ML estimates for materials that may not exist (not simulated directly)

lutetium zirconium oxide (Lu2Zr2O7) (Fd-3m) was studied in ML-r2SCAN+U, where its predicted Eg equals 3.4 eV. bismuth hafnium chloride (BiHfCl7) (Pmc21) was studied in ML-r2SCAN meta-GGA, where its predicted Eg equals 3.8 eV.